Estimates, from a fitted model

# ML-estimated band gap [eV]; ML-estimated formation enthalpy [eV/atom]; ML-estimated atomic volume [Å³]; ML-estimated volume modulus [GPa]; ML-estimated Debye temperature [K]
CrI2O6 (space group P2_1, #4) is 2.36 -0.85 14.6 37.4 277
Cu2GaAlSe3.8S0.2 is 2.13 -0.69 22 73 275
Mg2ZnSe0.8S2.2 (space group Pnma, #62) is 3.87 -1.43 22 60 322
Ag2Ga2SnTe6 is 0.80 -0.29 31 29.7 170
Br6NaNdRb2 is 4.93 -2.11 36 15.4 144
Li3NbS2Te2 is 2.18 -1.04 27 14.7 179
K0.9Rb0.1O3 is 2.53 -0.68 17.0 19.3 249
Si3Bi2PtC5 is 0.82 0.12 17.0 74 283
InKO8Te3 is 3.97 -1.43 16.8 33.3 240
Cl3NSc2 is 3.03 -2.35 20 35.6 313
Cu0.55Ga0.43Ge0.57S2 is 2.39 -0.60 20 55 320
Li2NiGe3S8 is 2.20 -0.70 21 34.2 288
Ba5Bi4O7Te4 is 1.10 -1.87 25 48.8 205
Eu2Mo4Se15 is 0.92 -0.69 25 31.7 172
Br13Cs3Sb2Si is 2.58 -1.18 37 11.3 114
Bi0.59Na0.41Ti0.7Zr0.3O3 is 3.39 -2.64 12.5 99 387
KTa2O5 is 3.61 -2.93 14.0 143 361
S10Sb6Ag3I is 1.62 -0.27 25 28.1 181
TlLiZnS2 is 2.35 -0.90 21 36.8 233
K0.9Li0.1ClO3 is 7.93 -0.83 16.6 18.6 255
Li14Ca3ReMo3N13 is 1.85 -0.80 11.2 76 507
ZrN0.62P0.38Cl is 1.90 -1.93 19.4 42.1 287
NiC2S2N1.97As0.03 is 2.48 0.13 16.3 20.9 265
CsPb2I4.1Br0.9 is 2.69 -0.97 41 11.1 98.4